Surrogate-model predictions

Within surrogate r2SCAN+rVV10, Pmc21 InGaN2(100) [wurtzite (11-20)] on I-42d ZnGeP2(101) is found to have a work of separation of 1.58 J/m².
Within surrogate r2SCAN+rVV10, Fm-3m ZrN(100) on P42/nmc HfO2(001) (remark: this method failed a lab check: work of separation) is found to have a work of separation of 2.01 J/m².
Within surrogate r2SCAN+rVV10, the orthorhombic CaAg(001)/orthorhombic KAuO2(010) interface (remark: this method failed a lab check: work of separation) is found to have a work of separation of 0.79 J/m².
Within surrogate r2SCAN+rVV10, the cubic LaSn3(111)/GaSe(0001) (P-6m2) interface (remark: this method failed a lab check: work of separation) is found to have a work of separation of 0.45 J/m².
Within surrogate r2SCAN+rVV10, Ni(111) on Ta2B(101) (CuAl2 structure) (remark: this method has passed no lab check, and failed one on pairs that react) is found to have a work of separation of 4.61 J/m².
the rhombohedral Y2C(10-14)/orthorhombic Pd3S(001) interface was studied in surrogate r2SCAN+rVV10, where its work of separation equals 3.4 J/m².
the cubic TbMg(110)/orthorhombic MgGeN2(100) interface was studied in surrogate r2SCAN+rVV10 (remark: this method failed a lab check: work of separation), where its work of separation equals 2.34 J/m².
the cubic Pd(110)/cubic ZnSe(110) interface was studied in surrogate r2SCAN+rVV10 (remark: this method failed a lab check: work of separation), where its work of separation equals 1.98 J/m².
Within surrogate r2SCAN+rVV10, Fm-3m LaSe(100) on P3121 Te(10-10) (remark: this method failed a lab check: work of separation) is found to have a work of separation of 1.33 J/m².
Within surrogate r2SCAN+rVV10, P6/mmm LaCu2(0001) on Pbca HfO2(010) (remark: this method failed a lab check: work of separation) is found to have a work of separation of 1.86 J/m².
Within surrogate r2SCAN+rVV10, the rhombohedral As(0001)/cubic LaNi2(111) interface is found to have a work of separation of 1.72 J/m².
the cubic LaZn(110)/cubic Ag(110) interface was studied in surrogate r2SCAN+rVV10, where its work of separation equals 2.13 J/m².
the cubic RuSi(100)/rhombohedral AgScO2(01-12) interface was studied in surrogate r2SCAN+rVV10, where its work of separation equals 1.71 J/m².
Within surrogate r2SCAN+rVV10, Pm-3m RuAl(100) on F-43m ScAuSn(100) (remark: this method failed a lab check: work of separation) is found to have a work of separation of 3.76 J/m².
the cubic Pd(100)/orthorhombic PtSi(011) interface was studied in surrogate r2SCAN+rVV10, where its work of separation equals 3.82 J/m².
Within surrogate r2SCAN+rVV10, the cubic NbN(100)/trigonal Ho2O2Se(01-11) interface (remark: this method failed a lab check: work of separation) is found to have a work of separation of 1.33 J/m².
Within surrogate r2SCAN+rVV10, the cubic Y2C3(110)/hexagonal ThIr5(10-10) interface is found to have a work of separation of 3.57 J/m².
the hexagonal Ti2AlN(0001)/4H SiC(0001)A interface was studied in surrogate r2SCAN+rVV10 (remark: this method failed a lab check: work of separation), where its work of separation equals 5.45 J/m².
the tetragonal CoPt(100)/cubic Cu3Au(110) interface was studied in surrogate r2SCAN+rVV10, where its work of separation equals 4.34 J/m².
the tetragonal CdZnTe2(112) [zincblende (110)]/cubic ZrO2(110) interface was studied in surrogate r2SCAN+rVV10, where its work of separation equals 0.77 J/m².
Within surrogate r2SCAN+rVV10, P4/nmm HfSiS(001) on P63/m Nb3Te4(10-10) is found to have a work of separation of 1.07 J/m².
Within surrogate r2SCAN+rVV10, the tetragonal CsN3(110)/tetragonal AgLaOS(102) interface is found to have a work of separation of 0.23 J/m².
the hexagonal VB2(10-11)/cubic Mo(111) interface was studied in surrogate r2SCAN+rVV10, where its work of separation equals 4.03 J/m².
the orthorhombic BiTi8O7(010)/orthorhombic SnS(100) interface was studied in surrogate r2SCAN+rVV10 (remark: this method failed a lab check: work of separation), where its work of separation equals 0.65 J/m².